Estimates from a network trained on simulations for materials that may not exist (not first-principles results)

ML-HSE gives a (110)-oriented Ba3Ga10GeO20 surface [C2/m] (from the bulk band edges) an ionization energy of 7.54 eV.
ML-HSE predicts that a (11-1)-oriented F8Sn2U surface [C2/m] (from the bulk band edges) has an ionization energy of 6.82 eV.
ML-HSE gives the (10-1) surface of KYGeS4 [P21] (from the bulk band edges) an ionization energy of 5.95 eV.
ML-r²SCAN predicts that a (001)-oriented BaCdO6Se2 surface [Pnma] (from the bulk band edges) has an ionization energy of 6.19 eV.
ML-r²SCAN gives the (10-10) surface of Mn2TbCr3Se8 [R-3m] (from the bulk band edges) (remark: 4f levels left out) an ionization energy of 5.65 eV.
ML-r²SCAN gives a (010)-oriented K3NdO12S3 surface [Cc] (from the bulk band edges) (remark: 4f levels left out) an ionization energy of 6.88 eV.
ML-r²SCAN predicts that a (01-1)-oriented BaCaO6RbRe surface [P-1] (from the bulk band edges) has an ionization energy of 5.38 eV.
ML-HSE gives a (110)-oriented CaMg2Se3 surface [Immm] (from the bulk band edges) an ionization energy of 5.34 eV.
ML-HSE predicts that a (01-18)-oriented ordered Ba0.5Ca0.5O surface [R-3m] (from the bulk band edges) has an ionization energy of 4.01 eV.
ML-HSE gives a (11-1)-oriented O7P2V surface [C2/c] (from the bulk band edges) an ionization energy of 9.63 eV.
ML-HSE gives a (100)-oriented Ca2OSe surface [I-42d] (from the bulk band edges) an ionization energy of 4.74 eV.
ML-HSE predicts that a (001)-oriented AgIrSe4Si surface [Imma] (from the bulk band edges) has an ionization energy of 5.61 eV.
ML-HSE predicts that a (100)-oriented C14H28CoN2Sc12 surface [P-1] (from the bulk band edges) has an ionization energy of 4.23 eV.
ML-r2SCAN+U gives a (111)-oriented CaF7FeZn surface [P2/c] (from the bulk band edges) an ionization energy of 8.82 eV.
ML-r²SCAN gives the (100) surface of BaNd2Cr2O7 [I4/mmm] (from the bulk band edges) (remark: 4f levels left out) an ionization energy of 3.67 eV.
ML-r2SCAN+rVV10 gives a (010)-oriented ordered In0.2Al0.8Sb surface [Imm2] (from the bulk band edges) an ionization energy of 4.95 eV.
ML-r²SCAN gives a (71-1)-oriented O5Pr2Si surface [C2/c] (from the bulk band edges) (remark: 4f levels left out) an ionization energy of 6.37 eV.
ML-HSE predicts that a (011)-oriented Cu3Na2O4 surface [Immm] (from the bulk band edges) has an ionization energy of 4.39 eV.
ML-r2SCAN+rVV10 predicts that the (010) surface of RbGaTeSe [Cc] (from the bulk band edges) has an ionization energy of 4.75 eV.
ML-r²SCAN gives a (001)-oriented Bi2NaO4Rb surface [P21] (from the bulk band edges) an ionization energy of 4.21 eV.
ML-HSE gives a (011)-oriented Ca2CuO8P2 surface [P-1] (from the bulk band edges) an ionization energy of 6.90 eV.
ML-HSE gives the (0001) surface of Ni3TiO5 [P-3] (from the bulk band edges) an ionization energy of 5.83 eV.
ML-r2SCAN+rVV10 gives a (10-1)-oriented As2Cs3Tl surface [P21/c] (from the bulk band edges) an ionization energy of 2.13 eV.
ML-HSE gives a (001)-oriented F4OSrW surface [Pbcm] (from the bulk band edges) an ionization energy of 5.42 eV.